{"compound": "film of VSb₂ on GaN(101̄0)", "method": "ML-r2SCAN with HSE06 band edges", "remark": "this method failed a lab check", "barrier height Φ_Bp [eV]": 2.44}
{"compound": "film of Mg₂Au on GaN(0001̄)", "method": "ML-r2SCAN with HSE06 band edges", "remark": "this method failed a lab check", "barrier height Φ_Bp [eV]": 2.26}
{"compound": "film of Re on 6H-SiC(0001̄)", "method": "ML-r2SCAN with HSE06 band edges", "remark": "this method failed a lab check", "barrier height Φ_Bp [eV]": 1.86}
{"compound": "Ni2Ga3 on 4H-SiC(000-1)", "method": "ML-r2SCAN with HSE06 band edges", "remark": "this method failed a lab check", "barrier height Φ_Bp [eV]": 1.58}
{"compound": "film of LaPd₅ on AlSb(110)", "method": "ML-r2SCAN with HSE06 band edges", "remark": "this method failed a lab check", "barrier height Φ_Bp [eV]": 0.58}
{"compound": "film of NiB on O-terminated diamond(001)", "method": "ML-r2SCAN with HSE06 band edges", "remark": "this method failed a lab check", "barrier height Φ_Bp [eV]": 2.21}
{"compound": "film of Fe₂B on AlP(001)", "method": "ML-r2SCAN with HSE06 band edges", "remark": "this method failed a lab check", "barrier height Φ_Bp [eV]": 1.62}
{"compound": "film of CoAl on diamond(001)", "method": "ML-r2SCAN with HSE06 band edges", "remark": "this method failed a lab check", "barrier height Φ_Bp [eV]": 1.01}
{"compound": "film of ZrNi₂Si₂ on AlN(0001̄)", "method": "ML-r2SCAN with HSE06 band edges", "remark": "this method failed a lab check", "barrier height Φ_Bp [eV]": 3.49}
{"compound": "film of ZrZn₂ on 6H-SiC(0001)", "method": "ML-r2SCAN with HSE06 band edges", "remark": "this method failed a lab check", "barrier height Φ_Bp [eV]": 2.18}
{"compound": "film of ZrNi₃ on ZnO(0001̄)", "method": "ML-r2SCAN with HSE06 band edges", "remark": "this method failed a lab check", "barrier height Φ_Bp [eV]": 2.45}
{"compound": "film of Ni₃Al on InGaP₂(001)", "method": "ML-r2SCAN with HSE06 band edges", "remark": "this method failed a lab check", "barrier height Φ_Bp [eV]": 0.93}
{"compound": "Ca5Au3 on Si(110), with segregated Sb", "method": "ML-r2SCAN with HSE06 band edges", "remark": "this method failed a lab check", "barrier height Φ_Bp [eV]": 0.68}
{"compound": "film of CoGa₃ on Ge(111)", "method": "ML-r2SCAN with HSE06 band edges", "remark": "this method failed a lab check", "barrier height Φ_Bp [eV]": 0.02}
{"compound": "Ti3SiC2 on AlGaN2(000-1)", "method": "ML-r2SCAN with HSE06 band edges", "remark": "this method failed a lab check", "barrier height Φ_Bp [eV]": 3.06}
{"compound": "film of Sc₃In on GaSb(110)", "method": "ML-r2SCAN with HSE06 band edges", "remark": "this method failed a lab check", "barrier height Φ_Bp [eV]": 0.35}
{"compound": "CrP2 on AlGaN2(000-1)", "method": "ML-r2SCAN with HSE06 band edges", "remark": "this method failed a lab check", "barrier height Φ_Bp [eV]": 2.78}
{"compound": "AuGa on AlN(000-1)", "method": "ML-r2SCAN with HSE06 band edges", "remark": "this method failed a lab check", "barrier height Φ_Bp [eV]": 2.83}
{"compound": "Re2P on 6H-SiC(0001)", "method": "ML-r2SCAN with HSE06 band edges", "remark": "this method failed a lab check", "barrier height Φ_Bp [eV]": 1.95}
{"compound": "film of ZrB₂ on β-Ga₂O₃(100)", "method": "ML-r2SCAN with HSE06 band edges", "remark": "this method failed a lab check", "barrier height Φ_Bp [eV]": 4.03}
{"compound": "film of V₂H on Ga₂AsSb(001)", "method": "ML-r2SCAN with HSE06 band edges", "remark": "this method failed a lab check", "barrier height Φ_Bp [eV]": 0.26}
{"compound": "ZrGa2 on CdTe(001)", "method": "ML-r2SCAN with HSE06 band edges", "remark": "this method failed a lab check", "barrier height Φ_Bp [eV]": 0.91}
{"compound": "film of LaPd₅ on 4H-SiC(0001̄)", "method": "ML-r2SCAN with HSE06 band edges", "remark": "this method failed a lab check", "barrier height Φ_Bp [eV]": 1.88}
{"compound": "Ti3Pd5 on GaN(0001)", "method": "ML-r2SCAN with HSE06 band edges", "remark": "this method failed a lab check", "barrier height Φ_Bp [eV]": 2.55}
{"compound": "film of Pt₂Ge on 6H-SiC(0001̄)", "method": "ML-r2SCAN with HSE06 band edges", "remark": "this method failed a lab check", "barrier height Φ_Bp [eV]": 2.13}
{"compound": "Au3Zn on GaAs(001)", "method": "ML-r2SCAN with HSE06 band edges", "remark": "this method failed a lab check", "barrier height Φ_Bp [eV]": 0.42}
{"compound": "film of Ni₅Ga₃ on ZnSe(001)", "method": "ML-r2SCAN with HSE06 band edges", "remark": "this method failed a lab check", "barrier height Φ_Bp [eV]": 1.15}
{"compound": "film of VIr₃ on ZnO(101̄0)", "method": "ML-r2SCAN with HSE06 band edges", "remark": "this method failed a lab check", "barrier height Φ_Bp [eV]": 2.54}
{"compound": "film of HfRh₃ on InGaP₂(001)", "method": "ML-r2SCAN with HSE06 band edges", "remark": "this method failed a lab check", "barrier height Φ_Bp [eV]": 0.92}
{"compound": "film of Mo₂N on Si(001)", "method": "ML-r2SCAN with HSE06 band edges", "remark": "this method failed a lab check", "barrier height Φ_Bp [eV]": 0.55}
{"compound": "film of InP₃ on GaP(110)", "method": "ML-r2SCAN with HSE06 band edges", "remark": "this method failed a lab check", "barrier height Φ_Bp [eV]": 1.10}
{"compound": "film of PdIn on F-terminated diamond(110)", "method": "ML-r2SCAN with HSE06 band edges", "remark": "this method failed a lab check", "barrier height Φ_Bp [eV]": 4.55}